Cs3Lu2SnH3O8 in I-42m, neutral O vacancy, O-rich | ML-HSE06 | ΔEf 2.7 eV